ML-DFT-r2SCAN predicts that the Nd-Pd-Pb compound Nd2PdPb in C2/c has a plasma energy of 2.02 eV.